Estimates from a network trained on simulations for known or invented materials

ML-r²SCAN run on GaN(0001̄) covered by Mg₂Au finished: interface energy = 1.13 J m⁻²
ML-r²SCAN run on ZrC on Ge(111) finished: interface energy = 0.50 J m⁻²
ML-r²SCAN run on Pt3Pb on InP(001) finished: interface energy = -0.53 J m⁻²
ML-r²SCAN run on InAlP₂(110) covered by Hf₂Ga finished: interface energy = 0.01 J m⁻²